Q: What does ML-r2SCAN give for ZnRbCsCl₄ in P2₁/m?
A: The r2SCAN band gap without spin-orbit coupling is 5.3 eV.

Task: estimate the ML-r2SCAN result for VK₂O₂S in Cmcm.
Answer: r2SCAN band gap without spin-orbit coupling 1.2 eV

Q: What does ML-r2SCAN give for GaTl₄AsCl₁₂ in P4/mmm?
A: The r2SCAN band gap without spin-orbit coupling is 1.5 eV.

Task: estimate the ML-r2SCAN result for Sb₄S₆ in P2₁/m.
Answer: r2SCAN band gap without spin-orbit coupling 0.9 eV

Task: estimate the ML-r2SCAN result for C₁₆H₁₈ClNO in P1̄.
Answer: r2SCAN band gap without spin-orbit coupling 3.4 eV

Q: What does ML-r2SCAN give for La₂Ac₄C₉N₁₈ in I4/m?
A: The r2SCAN band gap without spin-orbit coupling is 3.7 eV.

Q: What does ML-r2SCAN give for CaBa₂O₃ in Pnma?
A: The r2SCAN band gap without spin-orbit coupling is 3.0 eV.

Task: estimate the ML-r2SCAN result for Ni₃Ta₂InSb₃ in Cc.
Answer: r2SCAN band gap without spin-orbit coupling 0.4 eV

Task: estimate the ML-r2SCAN result for Cr₂AlTlO₈ in P3̄m1.
Answer: r2SCAN band gap without spin-orbit coupling 2.7 eV

Task: estimate the ML-r2SCAN result for Al₁₀Zn₄MgO₂₀ in P1.
Answer: r2SCAN band gap without spin-orbit coupling 4.5 eV

Task: estimate the ML-r2SCAN result for Pt₉Re₆Rb₄K₆S₂₅ in Fmmm.
Answer: r2SCAN band gap without spin-orbit coupling 1.3 eV

Q: What does ML-r2SCAN give for Sr₄Si₃GeO₁₂ in P1?
A: The r2SCAN band gap without spin-orbit coupling is 4.9 eV.

Q: What does ML-r2SCAN give for BiMgCaSrSb in Cmc2₁?
A: The r2SCAN band gap without spin-orbit coupling is 0.7 eV.

Q: What does ML-r2SCAN give for Zr₂Y₆Rb₆Se₁₆S in P1̄?
A: The r2SCAN band gap without spin-orbit coupling is 1.6 eV.

Task: estimate the ML-r2SCAN result for barium gallate in Ama2.
Answer: r2SCAN band gap without spin-orbit coupling 3.7 eV

Q: What does ML-r2SCAN give for Ca5Br2F8 in P-4m2?
A: The r2SCAN band gap without spin-orbit coupling is 5.7 eV.

Task: estimate the ML-r2SCAN result for K6Ca2Tl3IBr12 in C2/m.
Answer: r2SCAN band gap without spin-orbit coupling 4.1 eV

Task: estimate the ML-r2SCAN result for SrCaTi2O6 in Pmc21.
Answer: r2SCAN band gap without spin-orbit coupling 2.8 eV

Q: What does ML-r2SCAN give for RbLi₂Tl₂B₃O₉ in P2/c?
A: The r2SCAN band gap without spin-orbit coupling is 2.1 eV.

Task: estimate the ML-r2SCAN result for Hg₈H₁₅Se₃O₃S in P1̄.
Answer: r2SCAN band gap without spin-orbit coupling 1.3 eV

Task: estimate the ML-r2SCAN result for lanthanum fluoride selenide in P2₁/m.
Answer: r2SCAN band gap without spin-orbit coupling 2.5 eV

Task: estimate the ML-r2SCAN result for N₄S₃Cl₄ in P1̄.
Answer: r2SCAN band gap without spin-orbit coupling 2.3 eV

Q: What does ML-r2SCAN give for Be₃Rb₂S₄ in Ibam?
A: The r2SCAN band gap without spin-orbit coupling is 3.9 eV.

Task: estimate the ML-r2SCAN result for Sn₂GeSe₃ in Pm.
Answer: r2SCAN band gap without spin-orbit coupling 0.4 eV